Estimates, from a fitted model

Columns: ML-estimated C_12 [GPa]; ML-estimated formation enthalpy [eV/at.]
Re-Ga compound ReGa2 (P63/mmc) | 110 -0.18
Ce-La compound Ce0.7La0.3 | 16 -0.06
Cr-Co compound Cr3Co | 110 0.04
Mo3Sb4.5Te2.5 | 66 -0.19
Co0.96Rh0.04Si | 130 -0.50
Yb-Sn-Pt-Rh compound Yb3SnPtRh | 52 -0.91
Cr-Al compound Cr3Al (Pm-3n) | 63 -0.15
Cd(BrO3)2 | 21 -0.33